Estimates, from a fitted model

For each compound: ML-estimated highest phonon frequency [cm⁻¹]; ML-estimated mean atomic volume [Å³ per atom]
CrC4.9Pb0.1SO7 [Pna2_1] | 1952, 16.16
H5C3BrO | 3229, 10.90
K2AgYBr6 | 209, 32.8
CaGa2Te4 | 244, 31.0
MgH5Sb3O8 | 2066, 11.96
CsMoB3 | 925, 15.42
La0.15Bi0.85F3 | 501, 14.09
NdAsSe4 [I41/amd] | 284, 27.0
CoH2S2 | 2505, 13.97
Na2Yb2Eu3F17 | 550, 13.21
HgPb3F8 | 385, 16.12
PS4 [P4/mcc] | 632, 25.1
SiHgO3 | 1014, 13.26
MnPSe0.7S2.3 | 580, 21.5
NaLi6AuC2N4 | 1719, 12.97
PdNb2O7 | 845, 11.75
MgV2F5 | 536, 11.85
phosphorus monoxide (PO) [P2_1/c] | 1029, 16.52
Ni4O3 | 549, 9.78
KCr3AsF13 | 725, 13.72
NaGaSe2 | 262, 24.2
LiNiP | 448, 12.86
YbNi3 | 266, 13.77